{"formula": "monolayer WSi2N4 on RuO2(110)", "xc": "ML-r2SCAN+rVV10", "work per unit area to rigidly separate the interface [J/m^2]": 0.41}
{"formula": "single-layer HfSe₂ contacted by ZrSiS", "xc": "ML-r2SCAN+rVV10", "work per unit area to rigidly separate the interface [J/m^2]": 0.27}
{"formula": "single-layer PtTe₂ contacted by Sn(101)", "xc": "ML-r2SCAN+rVV10", "work per unit area to rigidly separate the interface [J/m^2]": 0.53}
{"formula": "monolayer WSi2N4 on NbN(100)", "xc": "ML-r2SCAN+rVV10", "work per unit area to rigidly separate the interface [J/m^2]": 0.57}
{"formula": "single-layer Sb₂Te₃ contacted by As(0001)", "xc": "ML-r2SCAN+rVV10", "work per unit area to rigidly separate the interface [J/m^2]": 0.29}
{"formula": "monolayer MoSSe (Se side down) on RhTe2", "xc": "ML-r2SCAN+rVV10", "work per unit area to rigidly separate the interface [J/m^2]": 0.32}
{"formula": "single-layer InSe contacted by Tl(0001)", "xc": "ML-r2SCAN+rVV10", "work per unit area to rigidly separate the interface [J/m^2]": 0.40}
{"formula": "monolayer SnSe on TiS2", "xc": "ML-r2SCAN+rVV10", "work per unit area to rigidly separate the interface [J/m^2]": 0.41}
{"formula": "single-layer WSe₂ contacted by Cu(110)", "xc": "ML-r2SCAN+rVV10", "work per unit area to rigidly separate the interface [J/m^2]": 0.89}
{"formula": "single-layer ZrNCl contacted by CoSi₂(110)", "xc": "ML-r2SCAN+rVV10", "work per unit area to rigidly separate the interface [J/m^2]": 0.26}
{"formula": "single-layer WS₂ contacted by Ta₂Se", "xc": "ML-r2SCAN+rVV10", "work per unit area to rigidly separate the interface [J/m^2]": 0.34}
{"formula": "single-layer Bi₂Se₃ contacted by Pd(111)", "xc": "ML-r2SCAN+rVV10", "work per unit area to rigidly separate the interface [J/m^2]": 1.56}
{"formula": "monolayer SnS2 on As(01-12)", "xc": "ML-r2SCAN+rVV10", "work per unit area to rigidly separate the interface [J/m^2]": 0.33}
{"formula": "single-layer WSi₂N₄ contacted by ZrN(100)", "xc": "ML-r2SCAN+rVV10", "work per unit area to rigidly separate the interface [J/m^2]": 0.61}
{"formula": "monolayer BiOCl on Cu(100)", "xc": "ML-r2SCAN+rVV10", "work per unit area to rigidly separate the interface [J/m^2]": 0.47}
{"formula": "monolayer BiOI on HfTe2", "xc": "ML-r2SCAN+rVV10", "work per unit area to rigidly separate the interface [J/m^2]": 0.21}
{"formula": "single-layer MoTe₂ contacted by Ti(101̄0)", "xc": "ML-r2SCAN+rVV10", "work per unit area to rigidly separate the interface [J/m^2]": 1.99}
{"formula": "single-layer MoSe₂ contacted by ZrC(100)", "xc": "ML-r2SCAN+rVV10", "work per unit area to rigidly separate the interface [J/m^2]": 0.56}
{"formula": "single-layer arsenene contacted by ZrN(100)", "xc": "ML-r2SCAN+rVV10", "work per unit area to rigidly separate the interface [J/m^2]": 1.34}
{"formula": "single-layer ZrNCl contacted by HfTe₂", "xc": "ML-r2SCAN+rVV10", "work per unit area to rigidly separate the interface [J/m^2]": 0.20}
{"formula": "single-layer GaSe contacted by IrO₂(110)", "xc": "ML-r2SCAN+rVV10", "work per unit area to rigidly separate the interface [J/m^2]": 0.42}
{"formula": "single-layer MoS₂ contacted by In(001)", "xc": "ML-r2SCAN+rVV10", "work per unit area to rigidly separate the interface [J/m^2]": 0.43}
{"formula": "single-layer h-BN contacted by Nb(100)", "xc": "ML-r2SCAN+rVV10", "work per unit area to rigidly separate the interface [J/m^2]": 1.08}
{"formula": "single-layer PdSe₂ contacted by Ag(110)", "xc": "ML-r2SCAN+rVV10", "work per unit area to rigidly separate the interface [J/m^2]": 1.00}
{"formula": "single-layer PdSe₂ contacted by Au(100)", "xc": "ML-r2SCAN+rVV10", "work per unit area to rigidly separate the interface [J/m^2]": 0.96}
{"formula": "single-layer SnS contacted by 1T-TaS₂", "xc": "ML-r2SCAN+rVV10", "work per unit area to rigidly separate the interface [J/m^2]": 0.38}
{"formula": "single-layer HfS₂ contacted by RhTe₂", "xc": "ML-r2SCAN+rVV10", "work per unit area to rigidly separate the interface [J/m^2]": 0.26}
{"formula": "single-layer PtSe₂ contacted by Re(0001)", "xc": "ML-r2SCAN+rVV10", "work per unit area to rigidly separate the interface [J/m^2]": 1.74}
{"formula": "single-layer InSe contacted by Bi(0001)", "xc": "ML-r2SCAN+rVV10", "work per unit area to rigidly separate the interface [J/m^2]": 0.25}
{"formula": "monolayer SnS on RhTe2", "xc": "ML-r2SCAN+rVV10", "work per unit area to rigidly separate the interface [J/m^2]": 0.40}
{"formula": "single-layer α-In₂Se₃ (octahedral In down) contacted by Co(0001)", "xc": "ML-r2SCAN+rVV10", "work per unit area to rigidly separate the interface [J/m^2]": 2.21}
{"formula": "single-layer SnSe₂ contacted by Ir(100)", "xc": "ML-r2SCAN+rVV10", "work per unit area to rigidly separate the interface [J/m^2]": 4.84}